# Predictions of a model fitted to DFT for real and hypothetical materials (not calculations)

When the AlGaP (37.5% Al)/AlAsP (56.25% P) heterojunction (substrate: GaAs(001)) is calculated with ML-HSE06 + SOC (remark: this method failed a lab check), the electron barrier from the first layer into the second is -0.09 eV.

We ran ML-HSE06 + SOC on the In0.75Al0.25As0.3125P0.125Sb0.5625/InAlSb (31.25% In) heterojunction (substrate: In0.75Al0.25As(001)) (remark: this method failed a lab check) and found that its electron barrier from the first layer into the second is 0.50 eV.

We ran ML-HSE06 + SOC on the InGaP (25% In)/Zn0.3125Cd0.25Mg0.4375Se heterojunction (substrate: In0.6875Ga0.3125P(001)) (remark: this method failed a lab check) and found that its electron barrier from the first layer into the second is -0.13 eV.

We ran ML-HSE06 + SOC on the ZnTe/Zn0.1875Cd0.8125S0.6875Se0.3125 heterojunction (substrate: ZnTe(001)) (remark: this method failed a lab check) and found that its electron barrier from the first layer into the second is -1.23 eV.

We ran ML-HSE06 + SOC on AlSb/In0.0625Al0.1875Ga0.75As on GaAs(001) (remark: this method failed a lab check) and found that its electron barrier from the first layer into the second is 0.11 eV.

When the In0.1875Al0.125Ga0.6875As/In0.0625Al0.8125Ga0.125As heterojunction (substrate: GaAs(001)) is calculated with ML-HSE06 + SOC (remark: this method failed a lab check), the electron barrier from the first layer into the second is 0.26 eV.

We ran ML-HSE06 + SOC on the In0.25Ga0.75As0.125Sb0.875/GaAs heterojunction (substrate: InAs(001)) (remark: this method failed a lab check) and found that its electron barrier from the first layer into the second is -0.46 eV.

We ran ML-HSE06 + SOC on the ZnSeTe (18.75% Te)/AlAsSb (37.5% Sb) heterojunction (substrate: GaSb(001)) (remark: this method failed a lab check) and found that its electron barrier from the first layer into the second is 0.36 eV.

We ran ML-HSE06 + SOC on the AlGaSb (56.25% Al)/AlAs0.1875P0.25Sb0.5625 heterojunction (substrate: GaSb(001)) (remark: this method failed a lab check) and found that its electron barrier from the first layer into the second is -0.43 eV.

We ran ML-HSE06 + SOC on the InGaAs (31.25% In)/Al0.375Ga0.625As0.75Sb0.25 heterojunction (substrate: AlAs0.375P0.625(001)) (remark: this method failed a lab check) and found that its electron barrier from the first layer into the second is 0.40 eV.

When Si0.75Ge0.25/In0.375Al0.625As0.75P0.25 on Ge0.875Sn0.125(110) is calculated with ML-HSE06 + SOC (remark: this method failed a lab check), the electron barrier from the first layer into the second is 0.67 eV.

When the SiGe (62.5% Ge)/Si0.125Ge0.84375Sn0.03125 heterojunction (substrate: Si(001)) is calculated with ML-HSE06 + SOC (remark: this method failed a lab check), the electron barrier from the first layer into the second is 0.08 eV.

When the InGaN (25% In)/MgZnO (37.5% Mg) heterojunction (substrate: GaN(0001)) is calculated with ML-HSE06 + SOC (remark: this method failed a lab check), the electron barrier from the first layer into the second is 0.83 eV.

When the Al0.8125Ga0.1875As0.375Sb0.625/GaSb heterojunction (substrate: GaSb(001)) is calculated with ML-HSE06 + SOC (remark: this method failed a lab check), the electron barrier from the first layer into the second is -0.21 eV.

When the Al0.875Ga0.125As0.1875Sb0.8125/GaSb heterojunction (substrate: GaSb(001)) is calculated with ML-HSE06 + SOC (remark: this method failed a lab check), the electron barrier from the first layer into the second is -0.35 eV.

We ran ML-HSE06 + SOC on the GaAs/InAlSb (6.25% In) heterojunction (substrate: In0.25Al0.75Sb(001)) (remark: this method failed a lab check) and found that its electron barrier from the first layer into the second is 1.41 eV.

When In0.0625Al0.9375As0.8125P0.1875/In0.5Al0.5As0.25P0.75 on GaAs0.0625P0.9375(110) is calculated with ML-HSE06 + SOC (remark: this method failed a lab check), the electron barrier from the first layer into the second is 0.02 eV.

When the InAlP (12.5% In)/GaAsP (37.5% P) heterojunction (substrate: GaAs(001)) is calculated with ML-HSE06 + SOC (remark: this method failed a lab check), the electron barrier from the first layer into the second is 0.40 eV.

When the GaAsP (6.25% P)/InAlP (62.5% In) heterojunction (substrate: GaAs(001)) is calculated with ML-HSE06 + SOC (remark: this method failed a lab check), the electron barrier from the first layer into the second is 0.26 eV.

When the InPSb (43.75% Sb)/GaSb heterojunction (substrate: AlSb(001)) is calculated with ML-HSE06 + SOC (remark: this method failed a lab check), the electron barrier from the first layer into the second is 0.36 eV.

When the InAlAs (50% In)/In0.4375Al0.1875Ga0.375As0.375P0.625 heterojunction (substrate: AlSb(001)) is calculated with ML-HSE06 + SOC (remark: this method failed a lab check), the electron barrier from the first layer into the second is -0.09 eV.

We ran ML-HSE06 + SOC on the CdSSe (31.25% Se)/In0.4375Ga0.5625P0.4375Sb0.5625 heterojunction (substrate: ZnTe(110)) (remark: this method failed a lab check) and found that its electron barrier from the first layer into the second is 0.31 eV.

When the In0.0625Ga0.9375As0.5P0.5/AlGaAs (93.75% Al) heterojunction (substrate: GaAs(001)) is calculated with ML-HSE06 + SOC (remark: this method failed a lab check), the electron barrier from the first layer into the second is -0.08 eV.

When CdS0.3125Se0.6875/Hg0.6875Cd0.3125S0.6875Te0.3125 on ZnTe(001) is calculated with ML-HSE06 + SOC (remark: this method failed a lab check), the electron barrier from the first layer into the second is -0.64 eV.